Estimated by a model fitted to DFT

[ML-predicted r²SCAN+rVV10] LiCl (100) covered by hexagonal Co (10-11) (remark: this method failed a lab check: work of separation): work of separation = 0.43 J/m²
[ML-predicted r²SCAN+rVV10] PrPt2 (110) covered by Ti3B4 (001): work of separation = 3.45 J/m²
[ML-predicted r²SCAN+rVV10] hexagonal NbN (10-11) covered by NbSi2 (10-11): work of separation = 3.52 J/m²
[ML-predicted r²SCAN+rVV10] cubic LaAlO3 (110) covered by ZrSi2 (010) (remark: this method failed a lab check: work of separation): work of separation = 1.89 J/m²
[ML-predicted r²SCAN+rVV10] Cu2CdGeSe4 (001) covered by Al (100) (remark: this method failed a lab check: work of separation): work of separation = 1 J/m²
[ML-predicted r²SCAN+rVV10] HfRu (110) covered by Ra (100): work of separation = 1.51 J/m²
[ML-predicted r²SCAN+rVV10] TiCoSb (100) covered by SnF3 (100): work of separation = 0.98 J/m²
[ML-predicted r²SCAN+rVV10] P-62m SrP(10-10) on Pmn21 Cu2CdGeS4(010): work of separation = 1.01 J/m²
[ML-predicted r²SCAN+rVV10] Pnma SrZrO3(010) on Fm-3m Mg2Sn(111): work of separation = 1.24 J/m²
[ML-predicted r²SCAN+rVV10] AgMg(110) on Ga2O3(0001) (corundum structure) (remark: this method failed a lab check: a work of adhesion's change between two substrates): work of separation = 2.21 J/m²
[ML-predicted r²SCAN+rVV10] Ti2O (0001) covered by Pb (100): work of separation = 2.25 J/m²
[ML-predicted r²SCAN+rVV10] BaNb2O6 (001) covered by TiGe2 (111) (remark: this method failed a lab check: work of separation): work of separation = 0.68 J/m²